Estimates for ideal, clean interfaces

Calculations on α-Pt2Si (112) on an orthorhombic BaPdS2 (110) substrate with surrogate r²SCAN+rVV10 (remark: this method failed a lab check: work of separation) yield a W_sep of 1.09 J/m2. With surrogate r²SCAN+rVV10, we obtain for tetragonal NbP (001) on a cubic ZrRu (100) substrate a W_sep of 5.94 J/m2. With surrogate r²SCAN+rVV10, we obtain for rhombohedral GaF3 (10-14) on a cubic TlBr (110) substrate a W_sep of 0.41 J/m2. With surrogate r²SCAN+rVV10, we obtain for cubic LaMg (110) on an orthorhombic Sr2Sn (100) substrate (remark: this method failed a lab check: work of separation) a W_sep of 0.96 J/m2.